{"compound": "SrGe2As2", "space_group": "R-3m", "method": "ML-r2SCAN+rVV10", "ε2^inter(1.25 eV)": 7}
{"compound": "trigonal Po1 S6 Sn2", "space_group": "#162", "method": "ML-HSE06", "index of refraction": 2.9}
{"compound": "orthorhombic Co5 Cr1 Ti4", "space_group": "#47", "method": "ML-r2SCAN", "Pugh's ratio B/G": 1.7}
{"compound": "La0.62Zr0.38O1.69 glass", "method": "ML-r2SCAN with HSE06's shift", "remark": "a learned potential made the glass; this method failed a lab check", "refractive index at 633 nm": 2.10}
{"compound": "orthorhombic ytterbium aluminum garnet", "space_group": "#53", "method": "ML-r2SCAN shifted to the HSE06 gap", "589 nm absorption coefficient due to k-conserving transitions [per μm]": 0}
{"compound": "Mo(110) on VSi2(0001) (C40 structure)", "method": "ML-r2SCAN+rVV10", "interlayer distance at the interface [angstrom]": 2.1}
{"compound": "hexagonal Mo1 Pd1 Rh1 Zn1", "space_group": "#189", "method": "ML-r2SCAN", "remark": "probably metallic, and in good metals electrons carry most of the heat", "theoretical minimum κL [W/(m·K)]": 1.0}
{"compound": "monoclinic B2 La1 O10 Sb1 Si2", "space_group": "#5", "method": "ML-r2SCAN", "vm [km s⁻¹]": 4.0}
{"compound": "hexagonal Ca2 Ga2 Mg6 Sc1", "space_group": "#194", "method": "ML-r2SCAN", "vibrational contribution to the free energy at 100 K [meV atom⁻¹]": 26}
{"compound": "monoclinic Cs2 S1 Se1 Te1 Zr1", "space_group": "#5", "method": "ML-r2SCAN+rVV10", "estimated lowest direct energy gap with spin–orbit effects [eV]": 1.7}
{"compound": "CsPaS3", "space_group": "Pm-3m", "system": "neutral S vacancy", "method": "ML-r2SCAN+rVV10", "total magnetic moment difference (cell with one vacancy minus perfect cell) [Bohr magnetons]": 0.03}
{"compound": "Ge (110) contacted by PdZn", "method": "ML-r2SCAN with HSE06 band edges", "remark": "this method failed a lab check", "hole Schottky barrier [eV]": 0.1}
{"compound": "tetragonal Al1 Ga4 Hf2 Pb2", "space_group": "#139", "method": "ML-r2SCAN", "elastic constant C33 [GPa]": 101}
{"compound": "hexagonal Cu1 Zn2", "space_group": "#191", "method": "ML-r2SCAN", "position of the lowest plasmon resonance [eV]": 13}
{"compound": "orthorhombic In1 O4 Pt1", "space_group": "#71", "method": "ML-r2SCAN", "Drude plasma energy (maximum over directions) [eV]": 1.9}
{"compound": "orthorhombic Ba3 S7 Th1", "space_group": "#44", "system": "absolute temperature 300 K", "method": "ML-r2SCAN+rVV10", "lattice contribution to the thermal diffusivity [mm²/s]": 1.9}